Estimated by a model fitted to DFT

According to ML-r²SCAN, vacancy-mediated H diffusion on the Si sublattice in diamond-cubic Si (1+ charge state) has a migration barrier of 1.54 eV.
At the estimated HSE06 level, Ni migration by the vacancy mechanism in HfO2 in Pca21 (polar orthorhombic, on Hf's site, paired with a vacancy of Hf, charge +2) shows a migration barrier of 2.83 eV.
At the surrogate HSE06 level, S_{i} migration in zinc blende CdTe (neutral charge state) shows a migration barrier of 0.64 eV.
At the ML-predicted HSE06 level, vacancy-mediated Mo diffusion on the Ge sublattice in diamond-cubic Ge (neutral charge state) shows a migration barrier of 1.71 eV.
According to ML-HSE06, As migration by the vacancy mechanism in SiC in F-43m (3C, on Si's site, paired with a vacancy of Si, charge -1) has a migration barrier of 4.25 eV.
At the surrogate HSE06 level, vacancy-mediated S diffusion on the F sublattice in orthorhombic YF3 (2+ charge state) shows a migration barrier of 1.17 eV.
At the estimated r²SCAN level, Be migration by the vacancy mechanism in TiO2 in P42/mnm (rutile, on Ti's site, paired with a vacancy of Ti, charge -6) shows a migration barrier of 1.34 eV.
According to ML-r²SCAN, B_{i} migration in zinc blende AlAs (3+ charge state) has a migration barrier of 0.89 eV.